# Neural-network predictions for real and hypothetical materials (not calculations)

When Ta2TiGaPd3Au2 in P3m1 is calculated with ML-DFT-r2SCAN, the absorptive part of the interband relative permittivity at 5 eV is 9.8.